Estimated by a model fitted to DFT

ML-r2SCAN+rVV10 gives TiIr3(111)/SrF2(111) (remark: this method failed a lab check: work of separation) a work per unit area to separate the interface into two free surfaces of 0.66 J m-2.
ML-r2SCAN+rVV10 gives Pr2O2Te(101)/KH(100) a work per unit area to separate the interface into two free surfaces of 0.56 J m-2.